These calculated values have been blurred a little, so none is exact.

In the case of the (Zr_La–Oᵢ) defect complex in hexagonal lanthanum(III) oxide, the metastable E(−/2−) - E_VBM from approximate r2SCAN is about 4.3 eV.
Approximate r2SCAN predicts the metastable E(−/2−) - E_VBM for the (Cd_In–Va_In) defect complex in indium(III) phosphide (remark: Cd_In–v_In can rearrange into a lower defect) to be about 0.8 eV.
The value we adopt for the approximate HSE06 metastable E(0/−) - E_VBM of the (P_Te–Va_Te) defect complex in zinc telluride (remark: the host may rearrange around P_Te–v_Te(-1); P_Te–v_Te can rearrange into a lower defect) is about 0.74 eV.
In this work, the metastable E(−/2−) - E_VBM for the (Va_O–Va_Ti) defect complex in tetragonal strontium titanium oxide (remark: sensitive to the host's soft mode; the perfect host can distort, which the reference lacks) at the approximate r2SCAN level is 0.2 eV.
As for the (Va_O–Va_O) defect complex in wurtzite beryllia (remark: v_O–v_O(-4) may not be converged), the metastable E(3−/4−) - E_VBM with approximate HSE06 comes out at 8.26 eV.
Approximate HSE06 | the (F_O–Sr_Hf) defect complex in monoclinic ordered Hf₀.₅Zr₀.₅O₂ (Pc, #7, ordered alloy) (remark: the host may rearrange around F_O–Sr_Hf(+1)) | metastable E(+/0) - E_VBM | about 1.98 eV
Question: For the (F_O–F_O) defect complex in sapphire (aluminium oxide), what is the metastable E(−/2−) - E_VBM in approximate r2SCAN? Answer: 6.8 eV.
In approximate r2SCAN, the metastable E(+/0) - E_VBM associated with the (Cl_O–Fᵢ) defect complex in monoclinic zirconium oxide (P2₁/c, #14) is 0.68 eV.
Approximate r2SCAN | C on N's site next to Mg on Al's site in wurtzite AlN (P63mc) | metastable E(2+/+) - E_VBM | about 0.47 eV
With approximate HSE06, the metastable E(+/0) - E_VBM for the (N_O–Sc_Hf) defect complex in monoclinic hafnium dioxide (P2₁/c, #14) is 2.3 eV.
With the approximate HSE06 functional, the metastable E(−/2−) - E_VBM for the (N_O–Zr_Sc) defect complex in cubic scandium(III) oxide (Ia-3, #206) works out to about 5.92 eV.
With approximate r2SCAN, the metastable E(2+/+) - E_VBM for the (Ga_Sn–Y_Sn) defect complex in α-stannous oxide is about 0.18 eV.
Estimated metastable E(0/−) - E_VBM for Al on Hf's site next to interstitial H in HfZrO4 (Pc, an ordered alloy) (approximate HSE06): about 5.49 eV.
For reference, the approximate HSE06 metastable E(0/−) - E_VBM for the (B_Si–O_N) defect complex in β-silicon nitride is 5.21 eV.
For Si_La in hexagonal lanthanum(III) oxide, the metastable E(0/−) - E_VBM at the approximate PBE0 level of theory is about 5.07 eV.
Modelling Be on B's site next to Si on B's site in h-BN (P63/mmc) (remark: Be_B–Si_B(-2) may not be converged) with approximate r2SCAN, one finds that the metastable E(−/2−) - E_VBM is 3.97 eV.
With approximate r2SCAN, the metastable E(0/−) - E_VBM for the (Be_Ga–Va_Sb) defect complex in gallium antimonide is about 0.15 eV.
